## (H3O)CdCl3 (space group Pnma)
ML-r2SCAN+rVV10 results
conduction-band effective mass: 0.4 m0

## tetragonal Ba2SrGe2O7 (space group I4/mmm)
ML-DFT (r2SCAN) results
conduction-band effective mass: 0.3 m0

## orthorhombic Tl(NH3)F3 (space group Aem2)
ML-r2SCAN+rVV10 results
conduction-band effective mass: 0.6 m0

## K2Y4HfU3W2O24 (space group P21)
ML-DFT (r2SCAN) results
conduction-band effective mass: 34 m0

## trigonal BaSr3Pb2W2O12 (space group P3)
ML-DFT (r2SCAN) results
conduction-band effective mass: 1.7 m0

## rhombohedral FeIn7Br12 (space group R-3)
ML-r2SCAN+rVV10 results
conduction-band effective mass: 10 m0

## orthorhombic ZnTa2N4 (space group P212121)
ML-DFT (r2SCAN) results
conduction-band effective mass: 0.8 m0

## monoclinic KBeCl3 (space group C2/m)
ML-r2SCAN+rVV10 results
conduction-band effective mass: 0.4 m0

## YAcO3 (space group Pnma)
ML-DFT (r2SCAN) results
conduction-band effective mass: 0.6 m0

## trigonal Rb2SnIr2Se6 (space group P-3)
ML-HSE06 with spin-orbit coupling where it matters results
conduction-band effective mass: 0.5 m0

## Ca3Al2Te2As4P (space group P21/c)
ML-r2SCAN+rVV10 results
conduction-band effective mass: 0.6 m0

## Y2LuScNCl9 (space group C2/m)
ML-r2SCAN+rVV10 results
conduction-band effective mass: 4 m0

## monoclinic CaBWI5 (space group C2/c)
ML-r2SCAN+U results
conduction-band effective mass: 1.3 m0

## orthorhombic CaSm2P6O19 (space group Cmce)
ML-DFT (r2SCAN) results
conduction-band effective mass: 0.6 m0

## triclinic C2H8Ag2ClN5O3S2 (space group P-1)
ML-DFT (r2SCAN) results
conduction-band effective mass: 2.4 m0

## monoclinic MnPtHfO6 (space group Cc)
ML-r2SCAN+U results
conduction-band effective mass: 1.7 m0